ML estimates for possibly hypothetical materials (not first-principles results):

With ML-r2SCAN, we obtain for Nb4Pt4Si7 [I4/mmm, No. 139] a permittivity at 633 nm (ε2) of 22.0. Calculations on BaCaRuO4 [I4mm, No. 107] with ML-r2SCAN yield a permittivity at 633 nm (ε2) of 0.7. Calculations on Ba2Pd4P3 [I-4m2, No. 119] with ML-r2SCAN yield a permittivity at 633 nm (ε2) of 11.4. With ML-r2SCAN, we obtain for Ag2AlSn4 [C2/m, No. 12] a permittivity at 633 nm (ε2) of 26.0. Calculations on ThPt2 [P6/mmm, No. 191] with ML-r2SCAN yield a permittivity at 633 nm (ε2) of 16.7. Calculations on W2AlB [P4/mmm] with ML-r2SCAN yield a permittivity at 633 nm (ε2) of 15.8. Calculations on La2Ni16Cu [R3m, No. 160] with ML-r2SCAN yield a permittivity at 633 nm (ε2) of 22.9. With ML-r2SCAN, we obtain for LaMg3Mn4Ga4N4 [C2/m, No. 12] a permittivity at 633 nm (ε2) of 19.0. With ML-r2SCAN, we obtain for Y3Rh2Ge [Cmcm, No. 63] a permittivity at 633 nm (ε2) of 19.0. With ML-r2SCAN, we obtain for Sr3Ir2Si3 [Cmcm, No. 63] a permittivity at 633 nm (ε2) of 11.0. With ML-r2SCAN, we obtain for Ti2Nb5Ga4 [C2/m, No. 12] a permittivity at 633 nm (ε2) of 25.3. Calculations on Ca2RhZrO6 [P21/c] with ML-r2SCAN yield a permittivity at 633 nm (ε2) of 1.3. Calculations on Hf20ZnCo24P3 [Immm, No. 71] with ML-r2SCAN yield a permittivity at 633 nm (ε2) of 19.3. With ML-r2SCAN, we obtain for Zr2Cu9In [P4/mmm, No. 123] a permittivity at 633 nm (ε2) of 18.4. Calculations on BaMgAu2Ga2 [P-3m1] with ML-r2SCAN yield a permittivity at 633 nm (ε2) of 15.1. With ML-r2SCAN, we obtain for HfZr3N [Pmn21] a permittivity at 633 nm (ε2) of 21.6. Calculations on Mg2Cu7Pd12 [P-6, No. 174] with ML-r2SCAN yield a permittivity at 633 nm (ε2) of 18.0. Calculations on Ag3Al [Pmm2, No. 25] with ML-r2SCAN yield a permittivity at 633 nm (ε2) of 12.4. With ML-r²SCAN+rVV10, we obtain for Ba2PdAg2 [P4mm, No. 99] a permittivity at 633 nm (ε2) of 10.8. With ML-r2SCAN, we obtain for AlRu2P2 [I4/mmm, No. 139] a permittivity at 633 nm (ε2) of 12.4. With ML-r2SCAN, we obtain for Sc4CuZnGa2 [R-3m, No. 166] a permittivity at 633 nm (ε2) of 20.1. Calculations on Hf3CoNi2Al3 [P-62m, No. 189] with ML-r2SCAN yield a permittivity at 633 nm (ε2) of 27.8. With ML-r2SCAN, we obtain for Mg3TiZr3 [P63/m] a permittivity at 633 nm (ε2) of 25.2. With ML-r2SCAN, we obtain for Y2Ag [I4/mmm, No. 139] a permittivity at 633 nm (ε2) of 13.6. With ML-r2SCAN, we obtain for Zr4InZnP2 [P-6m2] a permittivity at 633 nm (ε2) of 17.1. Calculations on CaAuMg [P-6m2, No. 187] with ML-r2SCAN yield a permittivity at 633 nm (ε2) of 10.2. Calculations on Ti6SnN [P-31c, No. 163] with ML-r2SCAN yield a permittivity at 633 nm (ε2) of 23.2. With ML-r2SCAN, we obtain for Mn8Rh [I4/mmm, No. 139] a permittivity at 633 nm (ε2) of 21.9. With ML-r2SCAN, we obtain for Ag2AuSnS4 [I-42m, No. 121] a permittivity at 633 nm (ε2) of 2.5. With ML-r2SCAN, we obtain for Ca2Ni9Bi8Pd4 [Cmc21, No. 36] a permittivity at 633 nm (ε2) of 17.1. Calculations on Mn3WRh2 [P4/mmm] with ML-r2SCAN yield a permittivity at 633 nm (ε2) of 31.2. Calculations on Dy2CSe [P63/mmc, No. 194] with ML-r2SCAN yield a permittivity at 633 nm (ε2) of 9.2.